Machine-learning estimates, not calculations

ZnO (zinc monoxide), migration of the Ni_{Zn}–V_{Zn} pair, q=0 / ML-estimated r2SCAN meta-GGA / migration barrier: 1.28 eV
GeO2 (space group P3121), Pt migration by the interstitial mechanism, α-quartz, charge +1 / surrogate r2SCAN meta-GGA / migration barrier: 0.68 eV